Estimates for ideal, clean interfaces

At the ML-estimated r²SCAN+rVV10 level, cubic BaNbO3(100) on cubic Sr3SnO(100) shows a work of separation of 1.3 J m⁻².
According to ML-estimated r²SCAN+rVV10, R-3m PtCoO2(0001) on Im-3m W(110) has a work of separation of 7.1 J m⁻².
According to ML-estimated r²SCAN+rVV10, cubic LaMg2(111) on trigonal Ti2O(01-11) has a work of separation of 2.2 J m⁻².
At the ML-estimated r²SCAN+rVV10 level, rhombohedral LiCoO2(10-14) on trigonal CaMg2As2(0001) shows a work of separation of 1 J m⁻².
At the ML-estimated r²SCAN+rVV10 level, 3C-Ag(100) on cubic PdCu3(111) shows a work of separation of 2.6 J m⁻².
At the ML-estimated r²SCAN+rVV10 level, P-6m2 MoP(10-11) on Cmcm ScGe(111) shows a work of separation of 3 J m⁻².
At the ML-estimated r²SCAN+rVV10 level, tetragonal Pt2Si(101) on orthorhombic LaRh(010) shows a work of separation of 2.5 J m⁻².
At the ML-estimated r²SCAN+rVV10 level, orthorhombic ZrPtGe(001) on CrSi2-type TaGe2(10-10) shows a work of separation of 2.9 J m⁻².
According to ML-estimated r²SCAN+rVV10, I4/mmm Bi2O2Se(103) on Pm-3m CsPbBr3(110) has a work of separation of 0.4 J m⁻².
At the ML-estimated r²SCAN+rVV10 level, orthorhombic Sc2S3(001) on cubic CeO2(110) shows a work of separation of 1.1 J m⁻².
At the ML-estimated r²SCAN+rVV10 level, Pnma Ni3B(010) on F-43m SiC(110) (remark: this method failed a lab check: work of separation) shows a work of separation of 4.5 J m⁻².
According to ML-estimated r²SCAN+rVV10, Fm-3m Th(111) on Cmce BaB2Se6(001) (remark: this method failed a lab check: work of separation) has a work of separation of 2.6 J m⁻².